Estimates for ideal, clean interfaces

I4₁/amd Zr₉S₂(001) on top of Fm3̄m GdSb(100)
functional: ML-predicted r2SCAN+rVV10
work of separation: 2.7 J m⁻²

Im3̄m Ra(100) on top of P4/nmm SnO(001)
functional: ML-predicted r2SCAN+rVV10
remark: this method failed a lab check: work of separation
work of separation: 0.5 J m⁻²

P63/mmc Zr3Al3C5(0001) on Fm-3m Tl2PtCl6(111)
functional: ML-predicted r2SCAN+rVV10
remark: this method failed a lab check: work of separation
work of separation: 2.1 J m⁻²

Pm3̄m Mg₃NF₃(100) on top of F4̄3m InSb(100)
functional: ML-predicted r2SCAN+rVV10
work of separation: 0.5 J m⁻²

La(111)/rock salt-structured TiC(001) stack
functional: ML-predicted r2SCAN+rVV10
remark: this method has passed no lab check, and failed one on pairs that react
work of separation: 2.3 J m⁻²

P6₃/mmc Co(101̄0) on top of P6₃/mmc Ti(0001)
functional: ML-predicted r2SCAN+rVV10
work of separation: 5.5 J m⁻²

P3̄m1 La₂O₂Se(011̄1) on top of Cmce KO(110)
functional: ML-predicted r2SCAN+rVV10
work of separation: 0.7 J m⁻²

Fm3̄m LuN(100) on top of R3̄m B₆O(011̄2)
functional: ML-predicted r2SCAN+rVV10
work of separation: 1.9 J m⁻²